Estimates, from a fitted model

# ML-estimated lattice thermal conductivity [W/(m K)]; ML-estimated formation energy [eV/at.]; ML-estimated Debye characteristic temperature [K]; ML-estimated volume per atom [Å³]
S0.6Te2.4In2, 0.89 -0.50 160 33.8
OsSb0.6Li1.4Te, 2.16 -0.44 230 19.11
Cs2SnZnSe4 (I-42m), 0.67 -1.02 150 33.5
TiNiBi, 4.45 -0.32 270 18.45
Ta5Co6Si4, 10.6 -0.56 420 13.12
Zn3In2Te6, 2.46 -0.50 190 31.0
YPd, 4.40 -0.86 240 21.6
Ca5In2P6, 2.33 -1.05 340 23.5
MgAl2Te4, 3.11 -0.75 200 31.3
Cs0.0004Cu0.0096Bi2S3, 1.01 -0.30 190 25.2
AlTeSe, 2.59 -0.69 200 28.0
Ca2InSbS5, 1.34 -1.34 270 23.8
DyBiS, 3.13 -1.49 190 25.7
Ta0.81CoSb0.3As0.7, 3.89 -0.42 340 15.65
TbDySb, 4.09 -1.05 230 27.7
Li2TeS2.7Se0.3, 1.43 -0.75 260 20.9